a-Sn$_{0.6}$Ti$_{0.4}$O$_{1.71}$N$_{0.19}$ on 1L WS$_2$
functional: ML-r²SCAN with hybrid band edges
remark: a learned potential made the glass; this method failed a lab check
electron injection barrier: -0.38 eV

alpha-W, dilute Nb dopant
functional: ML-r2SCAN meta-GGA
solution energy E$_{sol}$ (elemental solute reference): -0.31 eV

Ba$_4$Se$_3$O$_{12}$Te(0001) surface (space group #160)
functional: ML-r2SCAN meta-GGA
specific surface energy: 0.36 J/m^2

Sc$_2$LaSb$_3$ (space group #71)
functional: ML-HSE06 hybrid DFT
estimated E$_{gap}$: 0.00 eV

AuI(001) grown on TiO$_2$(101) [P4$_2$/mnm]
functional: ML-r²SCAN+rVV10 with HSE06 band edges
valence band offset ΔE$_v$ (positive if lower in TiO$_2$): 2.15 eV

Li2Mg3SnP4 (space group P-3m1)
functional: ML-r2SCAN meta-GGA
m$_h$*: 0.70 mₑ

Ca2CoWO6 (space group P-1)
functional: ML-r²SCAN+U and HSE06
ion-clamped dielectric constant: 4.45

sulfur in rhodium at 800 K
functional: ML-r2SCAN meta-GGA
ΔG$_{seg}$ at grain boundaries: -1.53 eV